Estimates for ideal, clean interfaces

formula  functional  remark  result
P63mc Ru7B3(11-20) on Pm-3n V3Si(110)  ML-r²SCAN+rVV10  -  work of separation per unit area 6.33 J m⁻²
P4/mmm MnPt(001) on P4/nmm TaMoN(001)  ML-r²SCAN+rVV10  -  work of separation per unit area 2.48 J m⁻²
TmIn3(110) [Pm-3m]/SnO2(100) [P4_2/mnm] interface  ML-r²SCAN+rVV10  this method failed a lab check: work of separation  work of separation per unit area 2.27 J m⁻²
LaAlO3(10-14) [R-3c]/C(110) [Fd-3m] interface  ML-r²SCAN+rVV10  -  work of separation per unit area 1.22 J m⁻²
Fe2B(101) [I4/mcm]/PtSe2(0001) [P-3m1] interface  ML-r²SCAN+rVV10  -  work of separation per unit area 1.54 J m⁻²
P4/mcc TaTe4(100) on Fddd TiSi2(111)  ML-r²SCAN+rVV10  -  work of separation per unit area 0.6 J m⁻²
Pr2O3(0001) [P-3m1]/PbI2(0001) [P6_3mc] [4H polytype] interface  ML-r²SCAN+rVV10  -  work of separation per unit area 0.29 J m⁻²
R-3m Bi(0001) on R-3c InF3(01-12)  ML-r²SCAN+rVV10  this method failed a lab check: work of separation  work of separation per unit area 0.46 J m⁻²
Ir(111) on Ta-terminated TaN(0001) (ε-TaN structure)  ML-r²SCAN+rVV10  this method has passed no lab check, and failed one on pairs that react  interface separation energy 6.69 J m⁻²
NaInSe2(10-14) [R-3m]/SrSnO3(010) [Pnma] interface  ML-r²SCAN+rVV10  -  work of separation per unit area 1.3 J m⁻²
LiAlSi(100) [F-43m]/RuAs2(101) [Pnnm] interface  ML-r²SCAN+rVV10  -  work of separation per unit area 2.36 J m⁻²
P-62m TaN(10-10) on R-3m Bi(0001)  ML-r²SCAN+rVV10  -  work of separation per unit area 1.52 J m⁻²
Hf2Ge(112) [I4/mcm]/Ti5Al2C3(0001) [R-3m] interface  ML-r²SCAN+rVV10  -  work of separation per unit area 3.93 J m⁻²
Ce(111) on SiC(11−20) (4H structure)  ML-r²SCAN+rVV10  this method failed its lab check  interface separation energy 3.17 J m⁻²
Na(100) [Im-3m]/SrHfO3(010) [Pnma] interface  ML-r²SCAN+rVV10  this method failed a lab check: work of separation  work of separation per unit area 0.96 J m⁻²
Au(100) [Fm-3m]/Zr2Ni(211) [I4/mcm] interface  ML-r²SCAN+rVV10  -  work of separation per unit area 4.09 J m⁻²
CoAl(110) [Pm-3m]/GaSe(0001) [P-6m2] interface  ML-r²SCAN+rVV10  this method failed a lab check: work of separation  work of separation per unit area 0.53 J m⁻²
Cu(001) on LaGaO3(100) (orthorhombic perovskite type)  ML-r²SCAN+rVV10  this method failed a lab check: a work of adhesion's change between two substrates  interface separation energy 1.26 J m⁻²
Fm-3m NbC(100) on Fm-3m PtIn2(110)  ML-r²SCAN+rVV10  -  work of separation per unit area 1.43 J m⁻²
SnO2(100) [P4_2/mnm]/Li2ZrF6(10-11) [P-31m] interface  ML-r²SCAN+rVV10  -  work of separation per unit area 0.8 J m⁻²
Fm-3m YN(100) on F-43m ZnS(100)  ML-r²SCAN+rVV10  -  work of separation per unit area 1.15 J m⁻²
LiGa(110) [Fd-3m]/ThNi2(0001) [P6/mmm] interface  ML-r²SCAN+rVV10  -  work of separation per unit area 2.85 J m⁻²
Ru(10-11) [P6_3/mmc]/Ca2Al2O5(110) [Ima2] interface  ML-r²SCAN+rVV10  this method failed a lab check: work of separation  work of separation per unit area 1.54 J m⁻²
Im-3 IrAs3(100) on P63mc InN(11-20)  ML-r²SCAN+rVV10  -  work of separation per unit area 1.73 J m⁻²